Crystal	Space group	Functional	Spin-splitting energy ΔE (CB) [meV]
La4Ti3O12	P-1	ML-r2SCAN with spin–orbit coupling	0.0
C6H13N3O2S	P-1	ML-r2SCAN with spin–orbit coupling	0.0
Sr6Mg4Zr5Te20	C2/m	ML-r2SCAN with spin–orbit coupling	0.0
RbMg4(BO3)3	Pnma	ML-r2SCAN with spin–orbit coupling	0.0
RbLi6(BiO3)2F	Pnma	ML-r2SCAN with spin–orbit coupling	0.0
H22C17N2O7	P-1	ML-r2SCAN with spin–orbit coupling	0.0
Pb2Al2Ge2O9	Pna21	ML-r2SCAN with spin–orbit coupling	0.2
SrYAuOS2	Cmcm	ML-r2SCAN with spin–orbit coupling	0.0
TiNbHg3O2F11	P63	ML-r2SCAN with spin–orbit coupling	0.0
K9Ta3Po2TeSe9	P21	ML-r2SCAN with spin–orbit coupling	5.8
Li2BeAs2O7	P42/mnm	ML-r2SCAN with spin–orbit coupling	0.0
Ba2AsF	Cmce	ML-r2SCAN with spin–orbit coupling	0.0